Approximate values from a learned model for known or invented materials (not calculations)

CdTe/ZnTe grown on CdTe(110) / ML-HSE06+SOC / estimated band gap Eg of the first layer: 1.27 eV
U₂NbCr₂Ni₇ in No. 72 / ML-r2SCAN / ε2 at 0.75 eV excluding the intraband (Drude) term: 66
tetragonal ZnSnP₂(100)/TiO₂(101) [P4₂/mnm] stack / ML-r²SCAN+rVV10 with HSE06 band edges / Ec(film) - Ec(substrate): 0.52 eV
Ce₅Y₈UW₃O₃₄ in No. 2 / ML-r2SCAN / electron density-of-states effective mass: 25.3 m0
Ba₆IrPtAu₂ in No. 146 / ML-r2SCAN / second-order elastic constant C33: 39 GPa
CuBiTaS₄ in No. 74 / ML-r2SCAN / vibrational contribution to the free energy at 200 K: 10.1 meV/atom
Pt₂In₂Al in No. 141 / ML-r2SCAN / second-order elastic constant C66: 38.6 GPa
Li₅Sn in No. 5 / ML-r2SCAN / crystal density: 2.36 g cm⁻³
CaScPt in No. 62 / ML-r2SCAN / second-order elastic constant C44: 24.1 GPa
Tl₂NpPuSe₄ in No. 10 / ML-HSE06 / birefringence Δn: 0.191
Li₂Mo(CN)₈ in No. 140 / ML-r2SCAN / real part of the refractive index: 1.613
C₈H₂₀Se₂Si₂ in No. 2 / ML-r²SCAN+SOC / conduction band spin-splitting energy: 0.0 meV
AuVSe₂ in No. 166 / ML-r2SCAN / ħω_p (max): 0.76 eV
PbTiO₄ in No. 70 / ML-r²SCAN shifted to the HSE06 gap / direct optical absorption onset E_onset at 10 μm⁻¹: 3.44 eV
Sc3Nb4Al in Immm / ML-r2SCAN / reflectance at 550 nm: 57.1 %
Na₆CeO₅ in No. 107 / ML-r2SCAN / second-order elastic constant C44: 31.9 GPa
Ba6CuAg2 in Pmm2 / ML-r2SCAN / ε2 at 1 eV excluding the intraband (Drude) term: 28.5
a-Si₀.₈₆Mg₀.₁₄O₁.₄₉N₀.₂₄ / ML-r²SCAN with HSE06's shift (remark: a learned potential made the glass; this method failed a lab check) / RI at 633 nm: 1.574
P-6m2 WC(11-20) on Pnnm FeP2(010) / ML-r²SCAN+rVV10 with HSE06 band edges (remark: this method failed a lab check) / Schottky barrier Φp: 1.35 eV
Y4Zr9Mo4Rh2Au3 in P3m1 / ML-r2SCAN / ε2 at 2 eV excluding the intraband (Drude) term: 23.0
AlB₆C(011) surface in No. 38, from the bulk band edges / ML-r2SCAN / EA: 4.06 eV
Tb₆ThSe₈ in No. 63 / ML-r2SCAN / Debye temperature θD from the average phonon frequency: 236 K
PuRhBe₄ in No. 65 / ML-r2SCAN / max. atomic moment: 4.5 μB
CaLa₂Ni₉ in No. 166 / ML-r2SCAN / ħω_p (max): 2.65 eV
SrAl₅Fe₂PIr₂Pt₂ in No. 38 / ML-r2SCAN / ε2 at 0.75 eV excluding the intraband (Drude) term: 37.6
Sr4NiO5 in P4/m / ML-r²SCAN+U+rVV10 / max. atomic moment: 1.64 μB
Sc₅Ir₆Al in No. 71 / ML-r2SCAN / bulk modulus: 192 GPa
TaMg in No. 194 / ML-r2SCAN / mean atomic volume: 19.5 Å³ per atom
Nb₂SeS₁₀ in No. 6, selenium monovacancy (VSe) / ML-HSE06 (remark: further charges may be stable) / charge-state transition level (0/-) under the CBM: 0.48 eV
La₄SnBiSe₂ in No. 10 / ML-r²SCAN+rVV10 / ħω_p (max): 3.14 eV
monoclinic Rb₂KInF₆ / ML-r2SCAN / estimated band gap in the presence of spin-orbit coupling: 6.42 eV
CoNi₆Pd₂ in No. 12 / ML-r2SCAN / transport spin polarization Pt: 56 %